triclinic Ga2ZnTe2Se2 in P1, No. 1 / ML-HSE06 / predicted SOC-corrected minimum direct gap 1.92 eV
hexagonal potassium ruthenium chloride (K3Ru2Cl9) in P63/mmc, No. 194 / ML-r²SCAN+rVV10 / CB1–CB2 separation 0.02 eV
tetragonal cobalt titanium selenide (CoTiSe) in P4/nmm, No. 129 / ML-r2SCAN / imaginary part of the interband dielectric function at 0.75 eV 14.9
rhombohedral Ta5P2C3 in R-3m, No. 166 / ML-r2SCAN / wavelength at the reflectance minimum 453 nm
CaPt2Sn2 in Pmmn / ML-r2SCAN / ρλ product along the least favorable axis 36.6 ×10⁻¹⁶ Ω m²
cubic Mg4P6ON12 in I-43m, No. 217, T/K = 300 / ML-r2SCAN / lattice thermal diffusivity 16.5 mm²/s
monoclinic Mg2P2O7 in C2/m, No. 12, (11-1) face / ML-r2SCAN / tensile surface stress τ averaged over in-plane directions 1.57 N/m
hexagonal titanium molybdenum gallium carbide (TiMoGaC) in P63mc, No. 186 / ML-r2SCAN / absorptive part ε2 of the interband dielectric function averaged from 800 to 2500 nm 28.1
orthorhombic rubidium scandium bromide (Rb2ScBr5) in Pnma, No. 62 / ML-r²SCAN+rVV10 / heat of formation with spin-orbit effects included -2.03 eV per atom
monoclinic ordered Mg4Zr0.5Ti0.5Ge2 in P2/m, No. 10 / ML-r2SCAN / E 103 GPa
Ni2Cu5O15 in I-4c2 / ML-r²SCAN+U / widest phononic band gap 258 1/cm
orthorhombic intermetallic Bi3Pd4Au8 in Fdd2, No. 43 / ML-r2SCAN / imaginary part of the dielectric function at 633 nm 22.7
trigonal CdCa3Li3GeN5 in P-31m, No. 162 / ML-r2SCAN / F_vib(50 K) 63.6 meV atom⁻¹
MgAlSnS4 in Imma / ML-r2SCAN / stiffness matrix element C13 57 GPa
monoclinic intermetallic BaNiRhBi2 in C2/m, No. 12 / ML-r2SCAN / reflectivity (450 nm) 38.7 %
hexagonal molybdenum selenide (MoSe2) in P63/mmc, No. 194, Nb(Mo), in the growth environment that most promotes this defect / ML-r²SCAN+rVV10 with HSE06 band edges (remark: further charges may be stable) / ΔEf(q = -1) with the Fermi energy at the VBM 0.38 eV
tetragonal intermetallic Na5Au4Zn4 in I4/m, No. 87 / ML-r2SCAN / magnetic moment 0.000 μB per atom
tetragonal Ta12Si6Ge9Ru5Pt8 in I4/mcm, No. 140 / ML-r2SCAN / transport spin polarization 2 %
orthorhombic intermetallic Cr8BeAl5 in Cmmm, No. 65 / ML-r2SCAN / maximum atomic magnetic moment μ_max 2.95 μ_B
Co4AgInC2 in P-6m2 / ML-r2SCAN / volume-normalized absorption cross section of a small nanosphere in water (700–1350 nm) 4.67 μm²/μm³
NdMnAl in P-62m / ML-r2SCAN / longitudinal sound velocity 4.59 km/s
triclinic intermetallic CaPtGa in P-1, No. 2 / ML-r2SCAN / imaginary part of the interband dielectric function at 0.5 eV 62
Zr12AgAu3 in P4/mmm / ML-r2SCAN / absorptive part ε2 of the interband dielectric function averaged from 800 to 2500 nm 54.0
orthorhombic intermetallic HfCu2Ni2Pt2 in Cmcm, No. 63 / ML-r2SCAN / transport spin polarization 10 %
FeVNb2 in P4/mmm / ML-r2SCAN / imaginary part of the dielectric function at 633 nm 26.6
tetragonal europium cobalt germanide (EuCoGe3) in I4mm, No. 107 / ML-r2SCAN / imaginary part of the interband dielectric function at 5 eV 10.4
tetragonal Na2LiAsO4 in I-42m, No. 121 / ML-r2SCAN / energy separation between the two highest valence bands 0.004 eV
orthorhombic NH4Li2Ba2F7 in Pnma, No. 62 / ML-r²SCAN shifted to the HSE06 gap / optical birefringence at 589 nm 0.0084
KAtCl2 in R-3m / ML-r²SCAN shifted to the HSE06 gap + SOC / predicted absorption onset relative to the band gap 0.698 eV
orthorhombic intermetallic CaRuZn3 in Cmcm, No. 63 / ML-r2SCAN / free-carrier plasma energy without interband screening 3.47 eV
monoclinic calcium magnesium tungsten oxide (Ca2MgWO6) in C2/m, No. 12 / ML-r2SCAN / predicted electronic band gap Eg with SOC included 3.58 eV
Mg3BeZn12Te12S4 in P422 / ML-r²SCAN+rVV10 / cohesive energy 2.97 eV per atom